Calculated results with some random noise added

ferroelectric orthorhombic HfO2, complex of titanium substituting for hafnium and a hydrogen atom at an interstitial site by approximate HSE06 => energy gain upon Ti_Hf(-2) + H_i(-1) → Ti_Hf–H_i(-3) -0.29 eV
wurtzite GaN (P63mc), germanium atom occupying a gallium site next to a Si_Ga substitution by approximate HSE06 => stabilization energy of the pair in Ge_Ga(+1) + Si_Ga(+1) → Ge_Ga–Si_Ga(+2) -0.57 eV
3C-SiC, O_C-P_Si pair by approximate HSE06 => binding energy for all-neutral constituents 0.65 eV
bulk hexagonal BN, Mg-on-B substitution directly beside substitutional Mg on the B site by approximate HSE06 (remark: Mg_B–Mg_B(+2) can rearrange into a lower defect; the host may rearrange around Mg_B–Mg_B(+2); Mg_B–Mg_B can rearrange into a lower defect) => binding energy associated with Mg_B(+1) + Mg_B(+1) → Mg_B–Mg_B(+2) 1.73 eV
A-La2O3, Hf_La-V_O complex by approximate HSE06 (remark: a level of Hf_La(0) may be missing) => neutral-state association energy 0.02 eV
germanium, first-neighbour pair formed by the P-on-Ge substitution and the Bi-on-Ge substitution by approximate HSE06 => pair binding energy (Bi_Ge(+1) + P_Ge(+1) + 2 e⁻ → Bi_Ge–P_Ge(0)) 0.6 eV
C (Fd-3m), V_C-H_i complex by approximate HSE06 => defect-pair binding energy for v_C(-1) + H_i(0) → v_C–H_i(-1) 5.62 eV
wurtzite ZnO (P63mc), nearest-neighbor pair of an O vacancy and a vacancy on the O site by approximate HSE06 => neutral binding energy -0.59 eV
HfZrO4 (Pc), Mg on Hf's site next to Si on Hf's site, an ordered alloy by approximate HSE06 (remark: the host may rearrange around Mg_Hf–Si_Hf(0); the host may rearrange around Mg_Hf(0)) => binding energy in the neutral charge state 1.82 eV
wurtzite AlN, B_Al-Zr_Al complex by approximate HSE06 => charge-neutral pair binding energy 0.57 eV
α-quartz SiO2, F on O's site next to a vacancy of Si by approximate HSE06 (remark: F_O–v_Si(-3) may not be converged; the host may rearrange around v_Si(-2)) => binding energy (positive if they attract) (F_O(-1) + v_Si(-2) → F_O–v_Si(-3)) 5.97 eV
sapphire (Al2O3), single Al vacancy directly beside a single La atom replacing Al by approximate HSE06 (remark: La_Al–v_Al can rearrange into a lower defect; v_Al can rearrange into a lower defect) => binding energy (positive if they attract) (La_Al(0) + v_Al(-1) → La_Al–v_Al(-1)) 1.69 eV